Machine-learning estimates, not calculations

Within ML-estimated r2SCAN, diffusing Sn interstitials, q = 0 in AlAs (space group F-43m) (zinc-blende) is found to have a migration energy of 1.02 eV.
An Al atom occupying a Ti site next to a Mo atom occupying a Ti site in anatase TiO2 (space group I41/amd) was studied in ML-predicted HSE06 (remark: shallow levels aren't counted), where its +2/+1 level relative to the VBM equals 0.57 eV.
Within ML-HSE06, a complex of substitutional Ag on the Hf sublattice and a Lu atom occupying a Hf site in monoclinic HfO2 (space group P21/c) (remark: shallow levels aren't counted) is found to have a E(+1/0) − E_VBM of 0.41 eV.
Within ML-estimated HSE06, Re in place of one Si atom paired with a V_Si vacancy in beta-Si3N4 is found to have a binding energy associated with Re_Si(+1) + v_Si(-1) → Re_Si–v_Si(0) of 2.5 eV.
Mg migration by the vacancy mechanism in C (space group Fd-3m) (diamond-cubic, on C's site, paired with a vacancy of C, charge -4) was studied in surrogate HSE06, where its migration barrier equals 7.25 eV.
Within ML-estimated HSE06, interstitial Mn beside a N_As substitution in zinc-blende GaAs (space group F-43m) (remark: shallow levels aren't counted) is found to have a ε(+2/+1) above the valence band maximum of 0.18 eV.
Ti occupying one Ga site in the first coordination shell of Se occupying one O site in β-Ga2O3 (space group C2/m) was studied in ML-predicted HSE06, where its energy lowering upon pairing, Se_O(0) + Ti_Ga(0) → Se_O–Ti_Ga(0) equals -0.11 eV.
Within estimated HSE06, the first-neighbour pair formed by Si at a site normally held by O and the Hf_Zr substitutional defect in monoclinic ZrO2 is found to have a binding energy for all-neutral constituents of 0.05 eV.
Interstitial oxygen beside a Ge_Ga substitution in wurtzite GaN (space group P63mc) was studied in ML-HSE06, where its binding energy (Fermi level at the valence band's top) equals -0.32 eV.
The Al-on-Si substitution paired with Al occupying one Si site at nearest-neighbour distance in 4H-SiC was studied in ML-HSE06 (remark: shallow levels aren't counted), where its transition level above valence band (0/-1) equals 0.25 eV.
Ag_int in charge state -1 in hafnon, HfSiO4 was studied in ML-predicted HSE06, where its kinetic barrier to long-range diffusion equals 0.27 eV.
Within ML-HSE06, sulfur at an oxygen site paired with silicon on the aluminum site in α-Al2O3 (remark: shallow levels aren't counted) is found to have an energy of the -2/-3 transition below the conduction band bottom of 0.36 eV.
Within ML-predicted HSE06, B at a site normally held by W adjacent to a single Se vacancy in bulk 2H-WSe2 (remark: shallow levels aren't counted) is found to have a transition level below conduction band (0/-2) of 0.77 eV.
A single Li interstitial with a single Cu interstitial as its nearest neighbour in α-quartz SiO2 was studied in ML-HSE06, where its charge-neutral pair binding energy equals 4.14 eV.
Na on Ce's site next to interstitial K in fluorite CeO2 was studied in estimated HSE06, where its binding energy of the pair in charge state 0 equals 0.89 eV.
Within ML-predicted HSE06, interstitial Mn next to interstitial vanadium (V, which isn't a vacancy) in diamond cubic Si (space group Fd-3m) is found to have a pair binding energy for neutral defects (positive means attraction) of 1.29 eV.
The first-neighbour pair formed by the H_i defect and P on the Mg sublattice in rock-salt MgO was studied in estimated HSE06 (remark: shallow levels aren't counted), where its transition level above valence band (0/-1) equals 5.56 eV.
Interstitial F as a nearest neighbour of a single As interstitial in In0.5Ga0.5As, with In and Ga in alternate (001) planes (the real alloy is mostly random) was studied in estimated HSE06 (remark: shallow levels aren't counted), where its distance of the +1/0 level below the conduction band equals 0.31 eV.
Within ML-predicted HSE06, Li on Be's site next to a vacancy of Be in wurtzite BeO is found to have a pair binding energy for a Fermi level at the conduction band's bottom of -1.16 eV.
A Fe_i interstitial paired with a H_i interstitial in HfZrO4 (space group Pc) (an ordered alloy) was studied in ML-predicted HSE06, where its binding energy of the -1 complex equals 0.34 eV.
Within estimated HSE06, a complex of an I atom occupying an O site and a Li interstitial in crystalline InGaZnO4, with Ga and Zn ordered in rows (remark: shallow levels aren't counted) is found to have a thermodynamic charge transition level (+3/+2) from the valence band of 0.05 eV.
Within ML-predicted HSE06, the Mg_La-P_O complex in hexagonal La2O3 (space group P-3m1) is found to have a fixed-charge binding energy for Mg_La(-1) + P_O(+3) → Mg_La–P_O(+2) of 1.83 eV.
Within surrogate HSE06, S on P's site next to interstitial Cu in zinc-blende InP is found to have an association energy for S_P(+1) + Cu_i(+1) + 2 e⁻ → S_P–Cu_i(0) of -0.28 eV.
The -3 state of Y-site As with an adjacent Y vacancy in bixbyite Y2O3 was studied in ML-r2SCAN, where its migration barrier equals 2.49 eV.
Within surrogate HSE06, As on N's site next to Fe on Al's site in wurtzite AlN (space group P63mc) is found to have a stabilization energy of the pair in As_N(+3) + Fe_Al(+1) → As_N–Fe_Al(+4) of 0.92 eV.
The +3 state of interstitial Lu atoms in YOF (space group R-3m) (rhombohedral) was studied in surrogate r2SCAN, where its migration enthalpy equals 2.13 eV.
Within ML-estimated HSE06, substitutional Na on the Ge site directly beside the Zn-on-Ge substitution in diamond-cubic Ge (space group Fd-3m) is found to have a binding energy (positive if they attract) (Na_Ge(-1) + Zn_Ge(-2) → Na_Ge–Zn_Ge(-3)) of 0.27 eV.
The nearest-neighbour configuration of substitutional Zr on the Zn site and one C atom in place of a host Zn atom in wurtzite ZnO was studied in ML-HSE06, where its binding energy of the neutral pair equals 1.11 eV.
The nearest-neighbour pair of P occupying one O site and Mg at a site normally held by In in bixbyite In2O3 was studied in surrogate HSE06 (remark: shallow levels aren't counted), where its charge transition level (+4/+2) below the conduction band minimum equals 0.8 eV.
Within surrogate HSE06, Ti on B's site next to interstitial F in h-BN (space group P63/mmc) (remark: shallow levels aren't counted) is found to have a 0/-1 charge-state transition energy above the VBM of 4.02 eV.
Within surrogate HSE06, Te substituting for S and Mg at a site normally held by Mo on neighbouring sites in bulk 2H-MoS2 is found to have a charge-conserving binding energy for Mg_Mo(0) + Te_S(0) → Mg_Mo–Te_S(0) of 0.87 eV.
Interstitial H diffusion in LaAlO3 (space group R-3c) (rhombohedral, charge -1) was studied in ML-estimated r2SCAN, where its migration barrier equals 1.04 eV.